| crystal | theory | remark | energy of formation [eV atom⁻¹] |
|---|---|---|---|
| amorphous gallium-silicon-sulfur (15 at.% Ga, 41 at.% Si and 44 at.% S) | ML-r²SCAN+D3 | a learned potential made the glass | -0.4 |
| amorphous Si22.3Al17.5O39.2N21.1 | ML-DFT (r2SCAN) | a learned potential made the glass | -2.3 |
| amorphous Ge12Si8Se80 | ML-r²SCAN+D3 | a learned potential made the glass | -0.1 |
| amorphous Al47Si38Sr15 oxynitride with 5% N | ML-DFT (r2SCAN) | a learned potential made the glass | -3.0 |
| amorphous Ge10As6Te56S28 | ML-r²SCAN+D3 | a learned potential made the glass | 0.0 |
| amorphous Si-La-Y-O (cation ratio Si:La:Y = 60:33:7) | ML-DFT (r2SCAN) | a learned potential made the glass | -3.3 |
| amorphous germanium-arsenic-selenium (27 at.% Ge, 54 at.% As and 19 at.% Se) | ML-r²SCAN+D3 | a learned potential made the glass | 0.0 |
| amorphous Si16.2Al12.8Ta5.5O65.5 | ML-DFT (r2SCAN) | a learned potential made the glass | -3.0 |
| amorphous Si69Al26Ti5 oxynitride with 30% N | ML-DFT (r2SCAN) | a learned potential made the glass | -2.3 |
| amorphous La/Sr-doped SiO2 (8 cation % La and 6 cation % Sr) | ML-DFT (r2SCAN) | a learned potential made the glass | -3.0 |
| amorphous Sr19.8Al19Si4.3O56.9 | ML-DFT (r2SCAN) | a learned potential made the glass | -3.2 |
| amorphous S87Al13 oxide | ML-DFT (r2SCAN) | a learned potential made the glass | -2.1 |
| amorphous As60Sr40 oxynitride with 28% N | ML-DFT (r2SCAN) | a learned potential made the glass | -1.9 |
| amorphous dysprosium-germanium-tellurium-sulfur (33 at.% Dy, 12 at.% Ge, 27 at.% Te and 28 at.% S) | ML-r²SCAN+D3 | a learned potential made the glass | -1.1 |
| amorphous antimony-tellurium-selenium (22 at.% Sb, 45 at.% Te and 33 at.% Se) | ML-r²SCAN+D3 | a learned potential made the glass | 0.0 |
| amorphous Ta43La34Mg23 oxide | ML-DFT (r2SCAN) | a learned potential made the glass | -3.2 |
| amorphous Al24Si14.5La2.9O36.9N21.7 | ML-DFT (r2SCAN) | a learned potential made the glass | -2.4 |
| amorphous germanium-silicon-tellurium-selenium (7 at.% Ge, 17 at.% Si, 45 at.% Te and 31 at.% Se) | ML-r²SCAN+D3 | a learned potential made the glass | -0.1 |
| amorphous La-doped SiO2 (9 cation % La) | ML-DFT (r2SCAN) | a learned potential made the glass | -3.0 |
| amorphous Si23Y16.7O38.6N21.7 | ML-DFT (r2SCAN) | a learned potential made the glass | -2.6 |
| amorphous selenium-sulfur (36 at.% Se and 64 at.% S) | ML-r²SCAN+D3 | a learned potential made the glass | 0.1 |
| amorphous germanium-arsenic-tellurium-sulfur (20 at.% Ge, 29 at.% As, 4 at.% Te and 47 at.% S) | ML-r²SCAN+D3 | a learned potential made the glass | -0.1 |
| amorphous Mg27.6Si18.4O32.9N21 | ML-DFT (r2SCAN) | a learned potential made the glass | -2.2 |
| amorphous Ge32As9Te52Se7 | ML-r²SCAN+D3 | a learned potential made the glass | 0.0 |
| amorphous Si25.3Y13.1O44.4N17.3 | ML-DFT (r2SCAN) | a learned potential made the glass | -2.6 |
| amorphous germanium-arsenic-tellurium-selenium (23 at.% Ge, 14 at.% As, 42 at.% Te and 21 at.% Se) | ML-r²SCAN+D3 | a learned potential made the glass | 0.0 |
| amorphous Si65Y25Sr10 oxynitride with 34% N | ML-DFT (r2SCAN) | a learned potential made the glass | -2.5 |
| amorphous La20.3Si11.9Ti6.1O51.8N9.9 | ML-DFT (r2SCAN) | a learned potential made the glass | -3.1 |
| amorphous Si28.5Sc5.8O65.7 | ML-DFT (r2SCAN) | a learned potential made the glass | -3.0 |
| amorphous Al19.2Si17.1Sr5.4O37.9N20.4 | ML-DFT (r2SCAN) | a learned potential made the glass | -2.4 |
| amorphous Si30.8La5.4O51.6N12.1 | ML-DFT (r2SCAN) | a learned potential made the glass | -2.6 |
| amorphous La72Sc22S6 oxide | ML-DFT (r2SCAN) | a learned potential made the glass | -3.4 |